Estimated by a model fitted to DFT

With estimated r2SCAN+rVV10, we obtain for orthorhombic YFeO₃ (100) deposited on orthorhombic CaTiO₃ (100) a work of separation per unit area of 3.16 J/m^2. With estimated r2SCAN+rVV10, we obtain for orthorhombic Cr₃C₂ (101) deposited on orthorhombic Sr₂Sn (101) (remark: this method failed a lab check: work of separation) a work of separation per unit area of 2.15 J/m^2. Calculations on hexagonal HfB₂ (10-11) deposited on cubic ScAl₃ (110) with estimated r2SCAN+rVV10 yield a work of separation per unit area of 3.01 J/m^2. Calculations on cubic CoAl (100) deposited on trigonal TiSe₂ (0001) with estimated r2SCAN+rVV10 yield a work of separation per unit area of 2.52 J/m^2. With estimated r2SCAN+rVV10, we obtain for Fm-3m SrO(100) on I4/mmm Ba2ZrS4(001) a work of separation per unit area of 0.67 J/m^2. Calculations on Pm-3m CoAl(110) on Pm-3n V3Si(110) with estimated r2SCAN+rVV10 yield a work of separation per unit area of 4.62 J/m^2. With estimated r2SCAN+rVV10, we obtain for cubic Co (100) deposited on trigonal Ta₂C (01-11) a work of separation per unit area of 4.4 J/m^2. Calculations on cubic CsCl (100) deposited on cubic Li₂O (111) with estimated r2SCAN+rVV10 yield a work of separation per unit area of 0.26 J/m^2. Calculations on tetragonal NbTe₄ (100) deposited on rhombohedral PtTe (0001) with estimated r2SCAN+rVV10 yield a work of separation per unit area of 0.39 J/m^2. Calculations on cubic CuAu₃ (110) deposited on cubic YSe (100) with estimated r2SCAN+rVV10 yield a work of separation per unit area of 2.06 J/m^2. With estimated r2SCAN+rVV10, we obtain for Fm-3m Au(111) on Fd-3m Si(100) (remark: this method failed a lab check: work of separation) a work of separation per unit area of 2.44 J/m^2. With estimated r2SCAN+rVV10, we obtain for cubic NaF (100) deposited on orthorhombic CaTiO₃ (001) a work of separation per unit area of 0.46 J/m^2. With estimated r2SCAN+rVV10, we obtain for tetragonal RuO₂ (110) deposited on cubic ThGe (100) a work of separation per unit area of 3.15 J/m^2. With estimated r2SCAN+rVV10, we obtain for I4/mmm MoSi2(001) on R-3m Bi2Te2Se(0001) (remark: this method failed a lab check: work of separation) a work of separation per unit area of 0.53 J/m^2. With estimated r2SCAN+rVV10, we obtain for orthorhombic Ga (111) deposited on cubic Cu₂O (110) (remark: this method failed a lab check: work of separation) a work of separation per unit area of 1.98 J/m^2. With estimated r2SCAN+rVV10, we obtain for the Ca (001)–LiF (001) interface (remark: this method failed a lab check: a work of adhesion's change between two substrates) an interface separation energy of 0.28 J/m^2.